Estimates from a network trained on simulations for possibly hypothetical materials.

When Be₃N₂ in Pnma is calculated with ML-DFT-HSE06, the predicted band gap is 4.46 eV.
When the interchange of one Se atom and one Ba atom in Ba₂OSe in P4/nmm (charge: 0) is calculated with ML-DFT-r2SCAN, the swap energy ΔE_swap for two nearby atoms is 7.43 eV.
We ran ML-r²SCAN+rVV10 with HSE06 band edges on the monolayer arsenene/bismuth(0001) interface (remark: this method failed a lab check) and found that its E_c − E_F at the interface is 0.52 eV.
We ran ML-r²SCAN+rVV10 with HSE06 band edges on a film of R3̄m Bi₃Se₄(0001) on P6₃/mmc molybdenum diselenide (0001) (remark: this method failed a lab check) and found that its E_c − E_F at the interface is 0.73 eV.
We ran ML-DD-RSH-CAM on interstitial Mg in Sr3BiN in Pm-3m (remark: further charges may be stable) and found that its E(0/+1) - E_VBM is 0.86 eV.
We ran ML-DFT-r2SCAN on Ta₄CoSn in P4/mcc and found that its shear elastic modulus is 102 GPa.
When amorphous Ta71La29 oxide is calculated with ML-r²SCAN+rVV10 (remark: a learned potential made the glass), the energy of formation ΔE_f is -3.27 eV/atom.
When a nitrogen dopant on a sulfur site in PtS₂ in P3̄m1 is calculated with ML-r²SCAN+rVV10 with HSE06 band edges (remark: further charges may be stable), the E(-1/0) - E_VBM is 0.86 eV.
When a nickel dopant on a copper site in ErCuS₂ in Pnma is calculated with ML-DFT-HSE06 (remark: further charges may be stable; 4f levels left out), the E(0/+1) - E_VBM is 0.70 eV.
We ran ML-r²SCANh on Na₂TeO₄ in P4₁22 and found that its low-frequency dielectric constant is 6.7.
We ran ML-DFT-HSE06 on Ag2NpF7 in C2/c and found that its optical dielectric constant is 3.20.
We ran ML-r²SCAN with HSE06 band edges on NbPt2 on c-BN(110) (remark: this method failed a lab check) and found that its E_c − E_F at the interface is 3.14 eV.
We ran ML-r²SCAN+rVV10 with HSE06 band edges on P4/nmm tin monoxide (001) with a Fd3̄m germanium(111) overlayer and found that its valence-band offset (Ge minus SnO) is 0.24 eV.
We ran ML-DFT-r2SCAN on the Ta₄NbSi₃(101) surface in I4/mcm and found that its surface formation energy is 2.56 J/m^2.
We ran ML-DFT-r2SCAN on the (010) surface of Pa2IrS6 in P21/c and found that its VBM depth below vacuum is 5.41 eV.
We ran ML-DFT-r2SCAN on Rb5YS4 in Pmmn and found that its average electron effective mass is 0.43 mₑ.
We ran ML-r²SCAN+rVV10 on Sr₃Ga₂O₆ in P2₁ and found that its average electron effective mass is 0.42 mₑ.
When the (10-10) surface of HgSc2Hf2N3 in P63/mmc is calculated with ML-DFT (LDA), the WF is 3.59 eV.
We ran ML-PBEsol with spin–orbit coupling on NpTe₂ in P3̄m1 and found that its electrical resistivity at 300 K is 101 micro-ohm cm.
When the (001) surface of AuZn2 in I4/mmm is calculated with ML-RPBE, the energy of nitrogen adsorption with the revised Perdew–Burke–Ernzerhof (RPBE) functional is 1.34 eV.
We ran ML-r²SCAN+rVV10 on AgSiSe4 in P2/m and found that its formation energy from the elements is -0.17 eV/atom.
We ran ML-r²SCAN+rVV10 on the Na₂(NH₃)₂B₁₂H₁₂(101̄0) surface in P3̄m1 (from the bulk band edges) and found that its VBM depth below vacuum is 6.93 eV.
We ran ML-DFT-r2SCAN on a neutral missing selenium atom in Zr(SeO₃)₂ in R3̄ (Se-rich chemical potentials) and found that its E_form is 4.95 eV.
We ran ML-HSE06 with spin–orbit coupling on an In₀.₉₃₇₅Ga₀.₀₆₂₅As/GaAs₀.₀₆₂₅Sb₀.₉₃₇₅ heterostructure on GaSb(001) (remark: this method failed a lab check) and found that its conduction-band offset (GaAs₀.₀₆₂₅Sb₀.₉₃₇₅ minus In₀.₉₃₇₅Ga₀.₀₆₂₅As) is 0.79 eV.